Compound  Space group  System  Functional  Remark  Result
CaRu2SiPd  I4mm, No. 107  -  ML-r2SCAN meta-GGA  -  min. plasma freq. 2.19 eV
ordered Rb0.75Na0.25Te0.5S1.5  P-3m1, No. 164  -  ML-r2SCAN meta-GGA  -  m_h* (∥ c) 2.24 m0
AgNbF6  P4_2/mcm, No. 132  Eu_F, under the most favorable growth conditions for the defect  ML-r2SCAN with HSE06 band edges  further charges may be stable  ΔE_f(q = 0) with the Fermi energy at the VBM 3.67 eV
Sc2Al3Si2  C2/m, No. 12  -  ML-r2SCAN meta-GGA  -  min. plasma freq. 3.91 eV